Surrogate-model predictions

Formula, Space group, Case, Functional, Migration barrier [eV]
bulk 2H-tungsten(IV) selenide, -, "indium diffusing interstitially, +1 charge state", ML-DFT-HSE06, 1.54
θ-aluminium oxide, -, "carbon diffusing interstitially, +4 charge state", ML-estimated DFT-r2SCAN, 1.67
polar orthorhombic hafnium dioxide, -, "vacancy-mediated yttrium diffusion on the hafnium sublattice, -5 charge state", estimated DFT-r2SCAN, 2.89
Si2N2O, Cmc21, "Cu migration by the interstitial mechanism, orthorhombic, charge -1", surrogate DFT-r2SCAN, 0.42
tetragonal stannous oxide, -, "antimony diffusing interstitially, +3 charge state", ML-estimated DFT-HSE06, 1.07
InGaZnO4, P2/m, "P migration by the interstitial mechanism, ordered crystalline, charge +3", surrogate DFT-r2SCAN, 1.73
zinc(II) selenide, -, "vacancy-mediated tin diffusion on the zinc sublattice, neutral", ML-estimated DFT-HSE06, 1.68
ordered zinc-blende GaInAs2, -, "helium diffusing interstitially, +2 charge state", ML-predicted DFT-r2SCAN, 0.68
SiGe, F-43m, "Au migration by the interstitial mechanism, ordered zinc-blende, charge 0", ML-predicted DFT-r2SCAN, 0.46
Cu2O, Pn-3m, "W migration by the interstitial mechanism, cuprite, charge +6", ML-DFT-r2SCAN, 1.47
gallium(III) nitride, -, "scandium diffusing interstitially, +1 charge state", surrogate DFT-HSE06, 1.8
α-quartz germanium oxide, -, "molybdenum diffusing interstitially, +1 charge state", ML-predicted DFT-r2SCAN, 0.86